ML-r2SCAN meta-GGA gives amorphous SiO2/HfO2 with an oxide layer of 75% Sr and 25% Pa (remark: a learned potential made the glass; this method failed a lab check; the HfO2 is largely crystalline) a gate threshold voltage shift of -0.856 V. ML-r2SCAN meta-GGA gives the a-SiO$_2$/a-HfO$_2$ heterostructure with a ternary oxide interlayer of 50 cation% La and 50 cation% Sc at a cation sheet density of 3.6×10¹⁴ cm⁻² (remark: a learned potential made the glass; this method failed a lab check; the HfO2 is largely crystalline) a gate threshold voltage shift of -0.418 V. ML-r2SCAN meta-GGA predicts that the a-SiO$_2$/a-HfO$_2$ heterostructure with a ternary oxide interlayer of 50 cation% Ge and 50 cation% Rb at a cation sheet density of 3.6×10¹⁴ cm⁻² (remark: a learned potential made the glass; this method failed a lab check; the HfO2 is largely crystalline) has a gate threshold voltage shift of -1.088 V. ML-r2SCAN meta-GGA gives SiO$_2$/HfO$_2$ (amorphous, dipole layer: W oxide) (remark: a learned potential made the glass; this method failed a lab check; the HfO2 is largely crystalline) a gate threshold voltage shift of -0.222 V. ML-r2SCAN meta-GGA predicts that SiO$_2$/HfO$_2$ (amorphous, oxide dipole layer with In/Ca = 75/25) (remark: a learned potential made the glass; this method failed a lab check; the HfO2 is largely crystalline) has a gate threshold voltage shift of -0.399 V. ML-r2SCAN meta-GGA predicts that SiO$_2$/HfO$_2$ (amorphous, oxide dipole layer with Ac/Nd = 50/50) (remark: a learned potential made the glass; this method failed a lab check; the HfO2 is largely crystalline) has a gate threshold voltage shift of -0.600 V. ML-r2SCAN meta-GGA gives SiO$_2$/HfO$_2$ (amorphous, oxide dipole layer with P/Lu = 75/25) (remark: a learned potential made the glass; this method failed a lab check; the HfO2 is largely crystalline) a gate threshold voltage shift of -0.378 V. ML-r2SCAN meta-GGA gives the a-SiO$_2$/a-HfO$_2$ heterostructure with a ternary oxide interlayer of 50 cation% Eu and 50 cation% Tm at a cation sheet density of 10.9×10¹⁴ cm⁻² (remark: a learned potential made the glass; this method failed a lab check; the HfO2 is largely crystalline) a gate threshold voltage shift of -0.353 V.